A fitted model's guesses.

ML-r2SCAN gives Al₂MgSeS₃ (space group #1) a hole mass of 2.32 m_e.
ML-r2SCAN+rVV10 gives ReLi₂Cl₆ (space group #148) a hole mass of 3.4 m_e.
ML-r2SCAN predicts that Ca15OsO16 (space group Ia-3d) has a hole mass of 10.8 m_e.
ML-r2SCAN+rVV10 gives LiK2MgBr5 (space group Cmc21) a hole mass of 3.4 m_e.
ML-r2SCAN+rVV10 gives SiN₂O₇ (space group #2) a hole mass of 8.3 m_e.
ML-r2SCAN+U gives MnRbCl₂F (space group #123) a hole mass of 3.9 m_e.
ML-r2SCAN+U+rVV10 gives MnSrCl₆ (space group #15) a hole mass of 4.1 m_e.
ML-r2SCAN predicts that MoAg₂I₄O₁₄ (space group #15) has a hole mass of 7.5 m_e.
ML-r2SCAN predicts that RbLuBi4Mo2O14 (space group Pbcn) has a hole mass of 3.6 m_e.
ML-r2SCAN+rVV10 predicts that Sn₆SrCs₃Sb₃Te₁₃ (space group #14) has a hole mass of 0.53 m_e.
ML-r2SCAN+U gives HfMgF₆ (space group #148) a hole mass of 9.1 m_e.
ML-r2SCAN gives LaSn3SiP3S12 (space group P-1) a hole mass of 2.11 m_e.